# Predictions of a model fitted to DFT for materials that may not exist

compound & space group & case & theory & remark & result \\
\hline
CaSrMgPAs & Cmc2_1, #36 & - & ML-r²SCAN+SOC & - & spin splitting ΔCB 0 meV \\
Nb-V-Mn compound Nb2V3Mn & R-3m, #166 & - & ML-r2SCAN & - & 13 component of the elastic stiffness tensor in Voigt notation 154 GPa \\
barium gallium oxide (BaGa4O7) & Pmn2_1, #31 & H(i), in the growth that favours it most & ML-r²SCAN with HSE06 band edges & further charges may be stable & ΔEf(q = -1) with the Fermi energy at the VBM 5.7 eV \\
La3OPTe2 & C2/m, #12 & - & ML-r2SCAN & - & VB1–VB2 splitting 0.02 eV \\
Sr2LiTi3AlO9 & P2_1, #4 & - & ML-r2SCAN & - & mean atomic volume 12 Å³/atom \\
Ag6Ta2O5(AsO4)2 & C2/c, #15 & - & ML-r2SCAN & - & constant-volume specific heat (Cv, 298 K) 0.33 J/g·K \\
TbMgScAlGa & Pnma, #62 & - & ML-r2SCAN & - & real relative permittivity (n² − k²) at 633 nm -2 \\
calcium aluminum rhodium oxide (Ca2AlRhO6) & Fm-3m, #225 & - & ML-r2SCAN & - & Debye temperature θD 687 K \\
As2MnSbO8 & R3m, #160 & - & ML-r2SCAN & - & theoretical minimum κL 1.1 W/m·K \\
iridium indium carbide (Ir4InC) & F-43m, #216 & - & ML-r2SCAN & - & elastic anisotropy index Aᵁ 0.26 \\
MgZnFe2B4O12 & R-3 & - & ML-r2SCAN & - & magnon bandwidth W 64 meV \\
KSr5GdMg5O12 & P21 & - & ML-r2SCAN & - & net magnetization 0.23 T \\